Learned estimates of DFT results for materials that may not exist.

In0.625Al0.3125Ga0.0625P–SiSn (Sn content 12.5%) heterointerface, pseudomorphic on InP(001) / ML-HSE06+SOC (remark: this method failed a lab check) / ΔEc (second layer relative to the first layer) -0.6 eV
Si0.375Ge0.5625Sn0.0625/Si on GaAs0.5Sb0.5(001) / ML-HSE06+SOC (remark: this method failed a lab check) / ΔEc (second layer relative to the first layer) -0.5 eV
SiGe (Ge content 71.875%)–AlGaAs (Al content 43.75%) heterointerface, pseudomorphic on Si0.5Ge0.5(001) / ML-HSE06+SOC (remark: this method failed a lab check) / ΔEc (second layer relative to the first layer) 0.2 eV
AlAs/Si0.125Ge0.75Sn0.125 on Si(110) / ML-HSE06+SOC (remark: this method failed a lab check) / ΔEc (second layer relative to the first layer) -0.1 eV